These calculated values have been blurred a little, so none is exact

{"formula": "monoclinic HfO2", "sg": "P21/c", "case": "Al on Hf's site next to Al on Hf's site", "xc": "approximate HSE06", "remark": "the host may rearrange around Al_Hf–Al_Hf(+2); a lower state of Al_Hf–Al_Hf(+2) may be missing; the host may rearrange around Al_Hf(+1)", "binding energy with the Fermi level at the host's own trapped hole's level [eV]": 2.04}
{"formula": "beta-Ga2O3", "sg": "C2/m", "case": "C_O substitution next to substitutional Fe on the Ga sublattice", "xc": "approximate HSE06", "0/-1 level relative to the VBM [eV]": 3.35}
{"formula": "Si3N4", "case": "Al atom at an interstitial site, q = +1, β-phase", "xc": "approximate r2SCAN", "activation energy for migration (along [0 0 1]) [eV]": 0.84}
{"formula": "Si", "case": "In(Si) diffusing via V(Si) carrying total charge -1, diamond-cubic", "xc": "approximate r2SCAN", "remark": "In r2SCAN, at the lowest form, the triplet lies only +0.02 eV from the closed shell before it relaxes, and it has a path only in the smaller cell", "kinetic barrier to long-range diffusion (in all three dimensions) [eV]": 2.5}
{"formula": "α-quartz SiO2", "case": "F_i defect as a nearest neighbour of interstitial F", "xc": "approximate HSE06", "remark": "F_i can rearrange into a lower defect", "binding energy (positive if they attract) (Fermi level at mid-gap) [eV]": -0.27}
{"formula": "α-Al2O3", "case": "C_O-N_O complex", "xc": "approximate HSE06", "binding energy associated with C_O(+1) + N_O(0) → C_O–N_O(+1) [eV]": 3.41}
{"formula": "bulk hexagonal BN", "case": "Al atom at an interstitial site [+1]", "xc": "approximate r2SCAN", "migration barrier (within the (0 0 1) plane) [eV]": 0.11}
{"formula": "Hf0.5Zr0.5O2 in hafnia's polar orthorhombic form, with Hf and Zr in alternate (001) planes", "case": "Al_Zr-Sr_Hf pair", "xc": "approximate HSE06", "remark": "the host may rearrange around Al_Zr–Sr_Hf(0)", "complex binding energy for total charge 0 [eV]": 1.71}
{"formula": "diamond-cubic Ge", "case": "C on Ge's site next to N on Ge's site", "xc": "approximate HSE06", "-2/-3 level below the conduction band minimum [eV]": 0.26}
{"formula": "cubic AlAs", "case": "O substituting for As as a nearest neighbour of Si on the Al sublattice", "xc": "approximate HSE06", "binding energy (positive if they attract) (O_As(0) + Si_Al(+1) → O_As–Si_Al(+1)) [eV]": 0.52}
{"formula": "zircon (ZrSiO4)", "case": "F on O's site next to a vacancy of Zr", "xc": "approximate HSE06", "remark": "the host may rearrange around F_O–v_Zr(+2); a lower state of F_O–v_Zr(+2) may be missing; the host may rearrange around v_Zr(+1); a lower state of v_Zr(+1) may be missing", "energy lowering upon pairing, F_O(+1) + v_Zr(+1) → F_O–v_Zr(+2) [eV]": 0.92}
{"formula": "wurtzite AlN", "case": "empty N lattice site immediately neighbouring Y on the Al sublattice", "xc": "approximate HSE06", "remark": "at or just beyond a band edge in HSE06", "transition level above valence band (-2/-3) [eV]": 5.65}